Machine-learning estimates, not calculations

- Pt₃Sn(111)–KBr(001) (rock salt structure) interface: estimated r2SCAN+rVV10 (remark: this method failed a lab check: a work of adhesion's change between two substrates) ideal work of separation (W_sep) 0.49 J m-2
- rhombohedral RbSmS₂(0001)/trigonal SnS₂(0001) junction: estimated r2SCAN+rVV10 separation work 0.3 J m-2
- I41/amd MoB(001) on I-4m2 KGa3(112): estimated r2SCAN+rVV10 (remark: this method failed a lab check: work of separation) separation work 2.17 J m-2
- cubic ScPt(111)/orthorhombic Ba₂ZnAs₂(110) junction: estimated r2SCAN+rVV10 (remark: this method failed a lab check: work of separation) separation work 1.18 J m-2
- P6/mmm NbB2(10-11) on R-3 CaSnO3(01-12): estimated r2SCAN+rVV10 (remark: this method failed a lab check: work of separation) separation work 1.34 J m-2
- cubic Co₂MnSi(110)/tetragonal SrAu₂O₄(110) junction: estimated r2SCAN+rVV10 (remark: this method failed a lab check: work of separation) separation work 3 J m-2
- orthorhombic Ca₃GeO(121)/tetragonal CaO₂(001) junction: estimated r2SCAN+rVV10 separation work 3.03 J m-2
- tetragonal FeNi(101)/tetragonal TiH₂(101) junction: estimated r2SCAN+rVV10 separation work 3.14 J m-2
- Pnma Pt3Ge2(001) on P-3m1 ZrS2(0001): estimated r2SCAN+rVV10 (remark: this method failed a lab check: work of separation) separation work 0.37 J m-2
- orthorhombic Nb₂C(201)/orthorhombic MgSiN₂(100) junction: estimated r2SCAN+rVV10 (remark: this method failed a lab check: work of separation) separation work 2.65 J m-2
- Mo(110)–O-terminated PdCoO₂(0001) (delafossite structure) interface: estimated r2SCAN+rVV10 (remark: this method has passed no lab check, and failed one on pairs that react) ideal work of separation (W_sep) 4.45 J m-2
- rhombohedral KBiS₂(101̄4)/orthorhombic Sr₂PdO₃(001) junction: estimated r2SCAN+rVV10 separation work 0.72 J m-2
- tetragonal In(101)/trigonal GaAsO₄(0001) junction: estimated r2SCAN+rVV10 (remark: this method failed a lab check: work of separation) separation work 1.23 J m-2
- tetragonal YSi₂(103)/rhombohedral NiS(101̄1) junction: estimated r2SCAN+rVV10 separation work 1.79 J m-2
- orthorhombic Ta₅B₆(010)/cubic LaSb(100) junction: estimated r2SCAN+rVV10 separation work 2.45 J m-2
- Pd(111)–LaInO₃(100) (orthorhombic perovskite structure) interface: estimated r2SCAN+rVV10 (remark: this method failed a lab check: a work of adhesion's change between two substrates) ideal work of separation (W_sep) 1.63 J m-2
- hexagonal NiAs(101̄0)/monoclinic ScTaO₄(110) junction: estimated r2SCAN+rVV10 (remark: this method failed a lab check: work of separation) separation work 0.6 J m-2
- cubic PbTe(110)/tetragonal ZnF₂(110) junction: estimated r2SCAN+rVV10 separation work 0.59 J m-2
- R-3m Sr3V2O8(01-12) on P63/mmc LiO(11-20): estimated r2SCAN+rVV10 separation work 1.25 J m-2
- Pm-3m YAg(100) on P6/mmm LaCu2(0001): estimated r2SCAN+rVV10 separation work 3.07 J m-2
- Pnma GdAlO3(001) on I4/mcm Ba3SiO5(112): estimated r2SCAN+rVV10 separation work 0.89 J m-2
- Ce(001) on Nb2C(0001) (anti-CdI2 structure): estimated r2SCAN+rVV10 (remark: this method has passed no lab check, and failed one on pairs that react) ideal work of separation (W_sep) 3.29 J m-2
- Cmcm ZrGe2(010) on P4/mmm MnIr(101): estimated r2SCAN+rVV10 separation work 3.53 J m-2
- Cu₃Au(111)–Si-terminated Mo₃Si(110) (A15 structure) interface: estimated r2SCAN+rVV10 (remark: this method has passed no lab check, and failed one on pairs that react) ideal work of separation (W_sep) 2.81 J m-2